# Approximate values from a learned model

With ML-r2SCAN, we obtain for ZnMg3Se4 (P-43m) (at 300 K) an isotope-pure lattice thermal conductivity (LTC) of 16.0 W/mK.
With ML-r2SCAN, we obtain for Sc3Pt2Pd (Cmmm) a formation energy of -1.19 eV atom⁻¹.
Calculations on amorphous Hf31.9Al6.1O40.3N21.7 with ML-r2SCAN (remark: a learned potential made the glass) yield a static dielectric constant of 21.4.
Calculations on the junction between In0.4375Ga0.5625As0.9375Sb0.0625 and Al0.75In0.25Sb on In0.125Al0.875Sb(001) with ML-HSE06 + spin-orbit coupling (remark: this method failed a lab check) yield an E_v(first layer) - E_v(second layer) of 0.05 eV.
Calculations on RuSn on amorphous Al2O3 with ML-r2SCAN (remark: a learned potential made the glass; this method failed a lab check) yield an effective work function (EWF) of 4.41 eV.
With ML-r2SCAN, we obtain for Au2Ga2Se3S (C2) an average electron effective mass of 0.274 mₑ.
With ML-r2SCAN, we obtain for ZrRhTm (F-43m) (remark: 4f levels left out) a predicted band gap of 0.00 eV.
Calculations on KH3Se2O6 (P21/m) with ML-r²SCAN+rVV10 (remark: without LO-TO splitting) yield a highest-frequency Γ mode without LO–TO splitting of 3143 cm⁻¹.
Calculations on the junction between In0.5Ga0.5As0.1875P0.8125 and Ga0.5625Al0.4375Sb on InP(001) with ML-HSE06 + spin-orbit coupling (remark: this method failed a lab check) yield an E_c(second layer) - E_c(first layer) of 0.49 eV.
Calculations on the (110) surface of Mg2BeN2 (I4/mmm) with ML-r2SCAN yield a VBM depth below vacuum of 4.55 eV.
Calculations on the (1 5 1) surface of NbSnHf (Cmcm) with an ML model of the study of adsorption in HSE06 (starting from r²SCAN's structures) yield an E_ads(O) from HSE06 of -2.70 eV.
With ML-HSE06, we obtain for CuCdAlTe3 (Cm) a predicted band gap of 1.53 eV.